# Output of a DFT surrogate for possibly hypothetical materials (not calculations)

We ran ML-r2SCAN with HSE06 band edges on the ErH2/Ge(111) contact (remark: this method failed a lab check; 4f levels left out) and found that its n-type barrier height is 0.39 eV.